Estimates for ideal, clean interfaces

1. Mg(0001) on Ta2C(01−11): estimated r2SCAN+rVV10 (remark: this method has passed no lab check, and failed one on pairs that react) work of separation 2.49 J/m²
2. hexagonal Ru2B3(10-12) grown on tetragonal Bi2OS2(001): estimated r2SCAN+rVV10 (remark: this method failed a lab check: work of separation) work of separation 1.45 J/m²
3. Pnma Ru2Si(100) on P-4m2 AlInP2(100) [zincblende (110)]: estimated r2SCAN+rVV10 (remark: this method failed a lab check: work of separation) work of separation 3.26 J/m²
4. cubic TbMg(100) grown on tetragonal SrNb4O6(001): estimated r2SCAN+rVV10 work of separation 2.47 J/m²